Learned estimates of DFT results for known or invented materials

| crystal | method | remark | result |
|---|---|---|---|
| a-Si–Mg–Ta–Ti–O–N (17.6 at.% Si, 9.4 at.% Mg, 8.2 at.% Ta, 2.2 at.% Ti, 48.1 at.% O and 14.4 at.% N) | ML-HSE06 | a learned potential made the glass | estimated gap with tail states 3.64 eV |
| a-GeSeS (atomic ratio Ge:Se:S = 15:33:52) | ML-HSE06 | a learned potential made the glass | estimated gap without tail states 2.78 eV |
| a-GeSiSeS (atomic ratio Ge:Si:Se:S = 27:15:52:6) | ML-HSE06 | a learned potential made the glass | estimated gap without tail states 2.33 eV |
| a-GeAsSe (atomic ratio Ge:As:Se = 33:22:45) | ML-HSE06 | a learned potential made the glass | estimated gap without tail states 1.85 eV |
| a-Si23Ba8.1La5.9O63 | ML-HSE06 | a learned potential made the glass | estimated gap with tail states 5.59 eV |
| amorphous Si79Al13Co8 oxynitride with 34% N | ML-r2SCAN | a learned potential made the glass | estimated gap with tail states 2.76 eV |
| a-GeAsTe (atomic ratio Ge:As:Te = 41:13:46) | ML-r2SCAN+D3 | a learned potential made the glass | estimated gap without tail states 0.97 eV |
| a-Si25.1Al6.1Ta2.7O66.1 | ML-r2SCAN | a learned potential made the glass | estimated gap with tail states 4.13 eV |
| a-Ti–Si–Y–O–N (17.8 at.% Ti, 12.8 at.% Si, 5 at.% Y, 55.3 at.% O and 9 at.% N) | ML-r2SCAN | a learned potential made the glass | estimated gap with tail states 2.44 eV |
| a-Ti17.4Si11.9Sc4.8O65.9 | ML-r2SCAN | a learned potential made the glass | estimated gap with tail states 3.06 eV |
| a-Si22.6Ti8.4Y2.7O66.2 | ML-HSE06 | a learned potential made the glass | estimated gap with tail states 4.74 eV |
| amorphous Si60Sc40 oxide | ML-r2SCAN | a learned potential made the glass | estimated gap with tail states 4.31 eV |
| amorphous Si67Ga33 oxide | ML-r2SCAN | a learned potential made the glass | estimated gap with tail states 4.05 eV |
| a-GeSiSbS (atomic ratio Ge:Si:Sb:S = 9:12:24:55) | ML-r2SCAN+D3 | a learned potential made the glass | estimated gap without tail states 1.88 eV |
| a-Ti26.7Y8O65.3 | ML-r2SCAN | a learned potential made the glass | estimated gap with tail states 2.96 eV |
| a-GeAsSe (atomic ratio Ge:As:Se = 17:11:72) | ML-HSE06 | a learned potential made the glass | estimated gap without tail states 2.36 eV |
| amorphous 83.9SiO₂–12.4TiO₂–3.6Y₂O₃ (mol%) | ML-r2SCAN | a learned potential made the glass | estimated gap with tail states 3.63 eV |
| amorphous Sc34Ta27Si24Ti15 oxynitride with 25% N | ML-HSE06 | a learned potential made the glass | estimated gap with tail states 3.51 eV |
| a-Si20.9Sc8.7Ti5.2O65.2 | ML-r2SCAN | a learned potential made the glass | estimated gap with tail states 3.36 eV |
| amorphous Ge25Sb19Te56 | ML-r2SCAN+D3 | a learned potential made the glass | estimated gap without tail states 0.95 eV |
| a-Mg10.9La10.1Al9.7Si9.7O59.8 | ML-HSE06 | a learned potential made the glass | estimated gap with tail states 5.39 eV |
| a-Si–La–O–N (28.7 at.% Si, 10.1 at.% La, 38.6 at.% O and 22.6 at.% N) | ML-HSE06 | a learned potential made the glass | estimated gap with tail states 4.37 eV |
| amorphous Ge21Ga18S61 | ML-r2SCAN+D3 | a learned potential made the glass | estimated gap without tail states 2.23 eV |
| a-GeAsTe (atomic ratio Ge:As:Te = 3:33:64) | ML-r2SCAN+D3 | a learned potential made the glass | estimated gap without tail states 0.97 eV |
| amorphous Mg67Sb33 oxynitride with 33% N | ML-HSE06 | a learned potential made the glass | estimated gap with tail states 2.97 eV |
| a-SiAsTeSe (atomic ratio Si:As:Te:Se = 13:61:17:9) | ML-r2SCAN+D3 | a learned potential made the glass | estimated gap without tail states 1.31 eV |
| a-GaAsTeSe (atomic ratio Ga:As:Te:Se = 8:42:16:34) | ML-r2SCAN+D3 | a learned potential made the glass | estimated gap without tail states 1.35 eV |
| a-Al18.1Mg14.1Ta5.2Si2.8O59.8 | ML-r2SCAN | a learned potential made the glass | estimated gap with tail states 4.07 eV |
| a-Ge–Al–Y–O–N (17.9 at.% Ge, 14.9 at.% Al, 4.5 at.% Y, 58.3 at.% O and 4.4 at.% N) | ML-HSE06 | a learned potential made the glass | estimated gap with tail states 4.35 eV |
| amorphous Ge14Sb11Se49S26 | ML-r2SCAN+D3 | a learned potential made the glass | estimated gap without tail states 1.71 eV |
| amorphous Mg39Al38Si13Sc10 oxide | ML-r2SCAN | a learned potential made the glass | estimated gap with tail states 4.03 eV |
| a-AsTeSe (atomic ratio As:Te:Se = 43:18:39) | ML-HSE06 | a learned potential made the glass | estimated gap without tail states 1.83 eV |